Crystal	Symmetry	Theory	Remark	Result
C3H5F5O2S	P21/c	ML-r²SCAN+rVV10	-	electron effective mass m* 4.0 m0
TiAl(101)/LiCl(110) (rock salt structure) interface	-	ML-r²SCAN+rVV10 with HSE06 band edges	-	ΦBn 2.96 eV
GaSb(110) (F-43m)/Ca3SnO(110) (Pm-3m) heterointerface	-	ML-r²SCAN+rVV10 with HSE06 band edges	-	valence-band edge of GaSb above that of Ca3SnO -0.57 eV
film of BaAu on a-HfO2	-	ML-DFT (r2SCAN)	a learned potential made the glass	unrelaxed interfacial separation energy per unit area 1.97 J/m^2